# Machine-learning estimates for known or invented materials

| Formula | Space group | Case | Method | IP [eV] |
|---|---|---|---|---|
| Sn3PbI2Br6 | P21/c | (120) surface | ML-r2SCAN+D4 | 6.41 |